Estimated by a model fitted to DFT

[ML-predicted HSE06] monoclinic HfO2, substitutional Lu on the Hf sublattice beside a Cd atom occupying a Hf site: reaction energy gain for Cd_Hf(0) + Lu_Hf(-1) → Cd_Hf–Lu_Hf(-1) = 0.48 eV
[estimated HSE06] corundum (Al2O3), complex of Cu on the Al site and Mg substituting for Al: complex binding energy, Cu_Al(0) + Mg_Al(0) → Cu_Al–Mg_Al(0) = 0.58 eV
[ML-estimated HSE06] wurtzite GaN, Hf-on-Ga substitution and Al on the Ga sublattice on neighbouring sites: complex binding energy for total charge +1 = 0.02 eV
[estimated HSE06] diamond cubic Si in Fd-3m, C_Si-O_Si complex: E_B (neutral) = 1.15 eV
[surrogate HSE06] 3C-SiC, Cu on C's site next to O on C's site: pair binding energy (Cu_C(-2) + O_C(+2) → Cu_C–O_C(0)) = 2.47 eV
[surrogate HSE06] monoclinic ZrO2 in P21/c, Zr interstitial beside Ca substituting for Zr: association energy for Ca_Zr(-2) + Zr_i(+1) → Ca_Zr–Zr_i(-1) = 0.89 eV
[surrogate HSE06] beta-Ga2O3, complex of a vacant Ga site and Sr on the Ga sublattice at nearest-neighbour separation: binding energy (positive if they attract) (Sr_Ga(0) + v_Ga(+1) → Sr_Ga–v_Ga(+1)) = 1.93 eV